Within ML-r²SCAN, a crystalline Mo gate electrode on ZrO2 (remark: a learned potential made the glass) is found to have a unrelaxed work of separation of 2.42 J/m². Within ML-r²SCAN, a crystalline ZrTa gate electrode on SiO2 (remark: a learned potential made the glass) is found to have a unrelaxed work of separation of 3.05 J/m².